Estimated by a model fitted to DFT

With ML-r2SCAN+rVV10, we obtain for titanium aluminide (101) bonded to O-terminated PdCoO2(0001) (remark: this method has passed no lab check, and failed one on pairs that react) an interface separation energy of 4.96 J/m^2.
With ML-r2SCAN+rVV10, we obtain for dicobalt silicide (001) on top of La10Si8O3(10-10) a work of separation per unit area of 2.89 J/m^2.